Machine-learned estimates follow: all values approximate what the named method would give, and none is a calculation or measurement. Some random noise has been added.

ML-predicted DFT (r2SCAN) puts the segregation energy for Pb on Si (100) with a single P atom replacing Si at the interface (remark: an idealized interface) at -0.6 eV.
The ML-predicted DFT (r2SCAN) number for the best-site segregation energy (interface minus semiconductor interior) of an extra H atom between lattice sites sitting between the MoAl5 (relaxed from COD 1522874) film and the Ge (111) surface (remark: an idealized interface) is about -0.8 eV.
We consider the Cu (111)/Ta-ended Ta2N (0001) (ε-Fe2N type) stack with 1.4e15 H atoms per square centimetre between the layers (remark: not checked against measurements), for which the ML-predicted DFT (r2SCAN) relaxed separation work is 1.8 J/m^2.
In the case of the TaPd2/Ge (110) interface with interstitial Hf (remark: an idealized interface), the segregation energy from ML-predicted DFT (r2SCAN) is about -3.87 eV.
If you need the segregation energy per dopant atom for substitutional Sn at the Si (111) face beneath a layer of BaGe (remark: an idealized interface), ML-predicted DFT (r2SCAN) gives about -0.8 eV.
[ML-predicted DFT (r2SCAN)] The segregation energy (minimum dopant energy over interface sites minus its energy within the semiconductor) for V5Si3 on SiGe (110) with the O interstitial at the interface (remark: an idealized interface) is about -1.8 eV.
The predicted relaxed separation work for Al (111) on TaB (111) (CrB type) with H at an areal density of 11.7 nm^-2 trapped beneath the film (remark: this method has passed no lab check, and failed one on pairs that react), using ML-predicted r2SCAN+rVV10, is 1.38 J/m^2.
Applied to the ErAu/Si (111) interface with a substitutional Te atom (remark: an idealized interface), ML-predicted DFT (r2SCAN) gives the interface segregation energy (lowest-energy interface site minus semiconductor bulk site) as about -1.7 eV.
For the segregation energy (energy change on moving the dopant from inside the semiconductor to its most stable interface site) for an extra Ag atom between lattice sites sitting between the ZrB12 film and the Si (110) surface (remark: an idealized interface), the ML-predicted DFT (r2SCAN) value is -1.4 eV.
As for one B atom in place of a host Si atom located at the SiGe (100)/a-Al0.9Mg0.1O1.45 boundary (remark: an idealized interface; a learned potential made the glass), the segregation energy (negative when the best interface site is more stable than a site inside the semiconductor) with ML-predicted DFT (r2SCAN) comes out at -0.4 eV.
ML-predicted r2SCAN+rVV10 puts the work of separation (relaxed, with the impurity staying on whichever surface gives the lower energy) for Pb (001) in contact with WSi2 (110) (molybdenum disilicide type) across an interface containing an amount of O equivalent to 1/4 ML (remark: this method has passed no lab check, and failed one on pairs that react) at about 1.2 J/m^2.
Going by ML-predicted hybrid DFT (HSE06), the binding energy (positive if they attract) (between neutral defects) for H_{i}–Ga_{Al} in θ-Al2O3 should be about 1.0 eV.
Checked the ML-predicted hybrid DFT (HSE06) interstitial detachment energy (cost of moving the added interstitial far from the cluster, all species neutral) for the vacancy-centred BeV cluster in Ge with the N_i defect attached and got 4.30 eV.
The ML-predicted hybrid DFT (HSE06) functional places the E_bind for neutral pair from neutral constituents (energy released on pairing) for substitutional lithium on the germanium site adjacent to substitutional antimony on the germanium site (Li_Ge–Sb_Ge) in zinc-blende SiGe (alloy in an ordered configuration) at 1.56 eV.
Our ML-predicted r2SCAN+rVV10 estimate of the work of adhesion (energy per area to part the interface into relaxed surfaces, leaving the impurity where the energy is lower) for the Re (0001)/YVO4 (100) (zircon type) interface after the addition of C at 4.5 atoms per nm² (remark: this method failed a lab check: a work of adhesion's change between two substrates) is 1.0 J/m^2.
The incremental binding energy (separate cluster and interstitial minus the combined complex, all neutral) for an extra Cl atom between lattice sites attached to a complex of one vacancy and four Zn on adjoining lattice sites in diamond cubic Si (Fd-3m), according to ML-predicted hybrid DFT (HSE06), is 5.1 eV.
For Al at a site normally held by Si at the Si (111) face beneath a layer of Lu3Si5 (remark: an idealized interface), the ML-predicted DFT (r2SCAN) dopant segregation energy is about -1.1 eV.
